| Compound | Space group | Method | Result |
|---|---|---|---|
| KIrSe2 | P-3m1 | ML-r2SCAN and r2SCAN+rVV10 | electronic permittivity 9 |
| Rb4Si5O12 | P42/n | ML-r2SCANh | electronic permittivity 2.3 |
| RbLiTa2O6 | P4/mmm | ML-r²SCAN | electronic permittivity by r2SCAN 5.0 |
| Sr16Mg7MnTl8Hg8O40 | R3m | ML-HSE | electronic permittivity 4.4 |
| KAcTiO4 | P4/nmm | ML-HSE | electronic permittivity 3.9 |
| Ca3Y3Mo3N11 | Pmna | ML-HSE | electronic permittivity 5.7 |
| AgCaFeF6 | C2/c | ML-r2SCAN+U and HSE06 | electronic permittivity 2.4 |
| Al2B2TeSeO12 | I-43m | ML-r²SCAN | electronic permittivity 3.1 |
| Ra(AsF6)2 | I-42d | ML-r²SCAN | electronic permittivity 1.9 |
| In2SiS5 | Cmc21 | ML-r²SCAN | electronic permittivity 5.7 |
| NaLi2MgN3 | Pbam | ML-r²SCAN | electronic permittivity 4.8 |
| Y2MoO5 | P4/m | ML-HSE | electronic permittivity 4.8 |
| Li6B4O9 | P-3c1 | ML-r²SCAN | electronic permittivity 2.5 |
| Sr14LiTi7NbSi8O47 | P212121 | ML-r2SCAN+U and HSE06 | electronic permittivity 3.6 |
| Ca2Gd2O5 | P-1 | ML-r²SCAN | electronic permittivity by r2SCAN 3.8 |
| Li2GeSeS2 | C2 | ML-r²SCAN | electronic permittivity 4.6 |
| AgInGeTe4 | I-4 | ML-r2SCAN and r2SCAN+rVV10 | electronic permittivity 11 |
| K2LiScF6 | Fm-3m | ML-HSE | electronic permittivity 2.1 |
| KUF6 | R-3 | ML-HSE | electronic permittivity 2.1 |
| Bi2MgSe4 | Imma | ML-r²SCAN | electronic permittivity by r2SCAN 12 |
| TlNb3O8 | Pmmn | ML-HSE | electronic permittivity 4.2 |
| MgCdSe2 | P3m1 | ML-r2SCAN and r2SCAN+rVV10 | electronic permittivity 5.2 |
| Tl6H2WSe4O19 | C2/m | ML-r²SCAN | electronic permittivity 3.7 |
| Cs2Nd6Pu3Cr6Co3O34 | Cc | ML-PBEsol+U | electronic permittivity 7.0 |